A fitted model's guesses for possibly hypothetical materials.

* Ga5SiW6C3 [P-31m, no. 162], neutral tungsten vacancy, tungsten-rich environment: ML-DFT-r2SCAN E_f 1.1 eV
* ML α-In2Se3 (tetrahedral indium down) on a nickel disilicide (111) electrode: ML-r²SCAN+rVV10 unrelaxed interfacial cleavage energy 0.3 J m⁻²
* TaAgSnSe2O9 [Cmcm, no. 63]: ML-DFT-HSE06 estimated bandgap energy 3.9 eV
* MgAs4O7 [P4_2/mmc, no. 131]: ML-r²SCAN+U bulk modulus B 49 GPa
* Pb2ScUS6(0 1 1) surface [P2_1/c, no. 14]: ML-DFT-r2SCAN surface energy per unit area 0.4 J m⁻²
* non-crystalline 86Y2O3–14Al2O3 (mol%): ML-r²SCAN+rVV10 (remark: a learned potential made the glass) formation energy E_f -3.7 eV atom⁻¹
* C8H8Cl2N4Zn [Ccce, no. 68]: ML-r²SCAN+rVV10 conduction-band effective mass 4 m_e
* Sc3BeV2ZnC2 [P-3c1, no. 165]: ML-DFT-r2SCAN formation energy from the elements -0.4 eV atom⁻¹
* Cs2CdTiO4 [I-4, no. 82]: ML-DFT-r2SCAN hole effective mass 4 m_e
* amorphous B76Si14Al10 oxide: ML-r²SCAN+rVV10 (remark: a learned potential made the glass) tensile modulus 35 GPa
* bilayer MgAsTe3: ML-r²SCAN+rVV10 (remark: this method failed a lab check) interfacial work of separation 0.28 J m⁻²
* CaEuBaSi3 [Fmmm], (010) surface: ML-DFT-r2SCAN E_vac − E_F 2.0 eV
* Ba2Rh2O5(SeO3)2 [Pnma, no. 62]: ML-DFT-r2SCAN estimated bandgap energy 1.4 eV
* PtSi2Au5(1 0 4) surface [P4/mmm, no. 123]: ML-DFT-r2SCAN E_vac − E_F 5.0 eV
* ordered GaSb0.5As0.5 [Pmn2_1, no. 31], arsenic vacancy: ML-r²SCAN with HSE06 band edges (remark: further charges may be stable) (+1/0) thermodynamic transition level above the valence band edge 0.2 eV
* dimolybdenum nitride (101) on top of hexagonal copper(I) iodide (10-10): ML-r²SCAN+rVV10 with HSE06 band edges (remark: this method failed a lab check) E_c − E_F at the interface 1.6 eV